Q: What does ML-r2SCAN+rVV10 give for Sb (0001)/LaAlO3 (11−20) (remark: this method failed a lab check)?
A: The ideal work of separation is 0.40 J m-2.

Q: What does ML-r²SCAN give for a largely disordered LaAl/amorphous HfO2 gate stack (remark: a learned potential made the glass; this method failed a lab check)?
A: The gate electrode EWF is 3.33 eV.

Q: What does ML-HSE06 give for PtSiS (Pbca, #61)?
A: The ΔE_f is -0.86 eV/atom.

Q: What does ML-HSE06 give for potassium scandium tungsten nitride (K6ScW3N9) (P1, #1)?
A: The estimated electronic band gap is 3.11 eV.